# Neural-network predictions for known or invented materials (not calculations)

[ML-DFT (r2SCAN)] Sr3Pa2Ga2GeO13 (R-3, no. 148): hole density-of-states effective mass = 7 m₀
[ML-r²SCAN+rVV10 shifted to the HSE06 gap] C3H10PCl2O2S (Pna2_1, no. 33): photon energy at which the direct absorption coefficient reaches 1 μm⁻¹ = 6.6 eV